Machine-learning estimates, not calculations

Pm-3m ScAl3(111) on P4/nmm PrOI(001); ML-estimated r2SCAN+rVV10 (remark: this method failed a lab check: work of separation); work of separation 0.3 J/m²
Ag(001) coating on TiC(110); ML-estimated r2SCAN+rVV10 (remark: this method has passed no lab check, and failed one on pairs that react); work of separation 2.3 J/m²